Estimated by a model fitted to DFT

According to ML-predicted DFT-HSE06, O_C–N_Si in 3C-carborundum (space group #216) has a binding energy (positive if they attract) (between neutral defects) of 2.72 eV.